Neural-network predictions for possibly hypothetical materials (not simulated directly)

Formula; Symmetry; System; Method; Remark; (-/0) charge transition level above the VBM [eV]
Pb4ZrTi3O12; I4mm; Al on Zr's site; ML-r2SCAN with HSE06 band edges; further charges may be stable; 0.2
InP; Pnnm; substitutional Ge impurity at the P site; ML-hybrid DFT (HSE06); further charges may be stable; 0.3
GaTaO4; P2/c; Co on Ta's site; ML-DD-RSH-CAM; further charges may be stable; 1.9
Ga2TeS; Pnnm; Te self-interstitial; ML-r2SCAN+rVV10 with HSE06 band edges; further charges may be stable; 1.3
PbGeO4; Cmmm; Pb vacancy; ML-hybrid DFT (HSE06); further charges may be stable; 1.3
SrS3; Aea2; substitutional Se impurity at the S site; ML-hybrid DFT (HSE06); further charges may be stable; 1.6
BN; P6_3/mmc; substitutional C impurity at the N site; ML-DD-RSH-CAM; further charges may be stable; 3.3
NaVO3NH3; P6_3; N on the O site; ML-DD-RSH-CAM; further charges may be stable; 3.6
BaSrGe; C2; vacancy on the Sr sublattice; ML-r2SCAN with HSE06 band edges; further charges may be stable; 0.0
Ca2MnAs2; Ibam; substitutional P impurity at the As site; ML-DD-RSH-CAM; further charges may be stable; 1.8
Ge3TeSe2; P3m1; substitutional N impurity at the Se site; ML-r2SCAN+rVV10 with HSE06 band edges; further charges may be stable; 0.0
Zn2CdO3; Imm2; substitutional Ni impurity at the Cd site; ML-DD-RSH-CAM; further charges may be stable; 3.3
K4CdZnGe2; C2/m; vacancy on the Zn sublattice; ML-hybrid DFT (HSE06); further charges may be stable; 0.5
CaCu2O4; I4_1/amd; H at an interstitial site; ML-DD-RSH-CAM; further charges may be stable; 3.2
GeS2; I-42d; substitutional N impurity at the S site; ML-hybrid DFT (HSE06); further charges may be stable; 1.2
ZnP2S6; C2/c; substitutional Co impurity at the Zn site; ML-r2SCAN with HSE06 band edges; further charges may be stable; 2.2